Estimates for ideal, clean interfaces

Formula  Functional  Remark  W_sep [J m⁻²]
Cs2SnCl6(100) [Fm-3m] with a SnTe(100) [Fm-3m] overlayer  surrogate r2SCAN+rVV10  -  0.17
I41/a BaMoO4(001) on I-42m Cu2CdSnS4(001)  surrogate r2SCAN+rVV10  -  0.52
MgSiAs2(001) [I-42d] with a ZrSiSe(001) [P4/nmm] overlayer  surrogate r2SCAN+rVV10  this method failed a lab check: work of separation  0.5
W(111) [Im-3m] with a Cu3Au(111) [Pm-3m] overlayer  surrogate r2SCAN+rVV10  -  3.78
HfO2(100) [Pca21] with a Rb2PtCl6(100) [Fm-3m] overlayer  surrogate r2SCAN+rVV10  -  0.31
TbTe(100) [Fm-3m] with a Ti3AlC(111) [Pm-3m] overlayer  surrogate r2SCAN+rVV10  -  1.89
Pm-3m ScAl3(100) on P63/mmc C(0001)  surrogate r2SCAN+rVV10  -  0.41
V(110) deposited on WO3(−101)  surrogate r2SCAN+rVV10  this method failed a lab check: a work of adhesion's change between two substrates  2.25
BaZrO3(110) [Pm-3m] with a ScGe2(021) [Cmcm] overlayer  surrogate r2SCAN+rVV10  this method failed a lab check: work of separation  1.15
W(110) deposited on YSi(010)  surrogate r2SCAN+rVV10  this method has passed no lab check, and failed one on pairs that react  2.66
BaSnF6(10-10) [R-3] with a ZrMo2(100) [Fd-3m] overlayer  surrogate r2SCAN+rVV10  this method failed a lab check: work of separation  2.13
Pm-3m TaIr3(111) on R-3m MgB9N(0001)  surrogate r2SCAN+rVV10  this method failed a lab check: work of separation  5.47
HoAs(100) [Fm-3m] with a V3Sb(110) [Pm-3n] overlayer  surrogate r2SCAN+rVV10  -  2.71
WSe2(0001) [P63/mmc] with a BaSnO3(100) [Pm-3m] overlayer  surrogate r2SCAN+rVV10  -  0.54
Ta(110) on Ti-ended PbTiO3(100) (tetragonal perovskite structure)  surrogate r2SCAN+rVV10  this method failed a lab check: a work of adhesion's change between two substrates  2.69
Pnma Co2Si(100) on Pm-3m ScPt(110)  surrogate r2SCAN+rVV10  -  3.69
Ir(111) on V2O5(001) (shcherbinaite structure)  surrogate r2SCAN+rVV10  this method failed a lab check: a work of adhesion's change between two substrates  0.96
TaB2(10-11) [P6/mmm] with an Y3Ge4(001) [Cmcm] overlayer  surrogate r2SCAN+rVV10  -  2.06
Ca3Ti2O7(110) [Cmc21] with a SmRh(110) [Pm-3m] overlayer  surrogate r2SCAN+rVV10  this method failed a lab check: work of separation  1.52
P63mc InN(10-10) on Fdd2 Ag2O3(110)  surrogate r2SCAN+rVV10  -  2.54
Au(001) deposited on WO2(100)  surrogate r2SCAN+rVV10  this method has passed no lab check, and failed one on pairs that react  1.46
Cu3Au(111) deposited on WO2(100)  surrogate r2SCAN+rVV10  this method has passed no lab check, and failed one on pairs that react  1.47
ZrRh3(100) [Pm-3m] with a Ni3P(110) [I-4] overlayer  surrogate r2SCAN+rVV10  -  3.73
Cs2HgO2(001) [I4/mmm] with a NaI(110) [Fm-3m] overlayer  surrogate r2SCAN+rVV10  -  0.28
Hf3Al3C5(0001) [P63/mmc] with a NbN(10-12) [P-6m2] overlayer  surrogate r2SCAN+rVV10  -  3.08
P63/m Si3N4(11-20) on P63/mmc Al5C3N(0001)  surrogate r2SCAN+rVV10  -  1.11
Cr(110) deposited on brookite-type TiO2(001)  surrogate r2SCAN+rVV10  this method failed a lab check: a work of adhesion's change between two substrates  2.22
Ca(111) on NiSi2(110) (fluorite structure)  surrogate r2SCAN+rVV10  this method has passed no lab check, and failed one on pairs that react  2.28
P6/mmm YB2(10-11) on I4/mmm TiGa3(112)  surrogate r2SCAN+rVV10  -  2.41
AlSb(110) [F-43m] with a BN(110) [F-43m] overlayer  surrogate r2SCAN+rVV10  -  0.51
Ti2O3(0001) [R-3c] with an YCo5(0001) [P6/mmm] overlayer  surrogate r2SCAN+rVV10  -  2.74
InGaO3(0001) [P63/mmc] with a SrMg(111) [Pm-3m] overlayer  surrogate r2SCAN+rVV10  this method failed a lab check: work of separation  2.57